Approximate values from a learned model for real and hypothetical materials (not first-principles results):

At the ML-HSE06 level, the (001) surface plane of Ba₉ZrB₆S₂₁ (space group No. 2) (from the bulk band edges) shows an ionisation energy of 5.4 eV.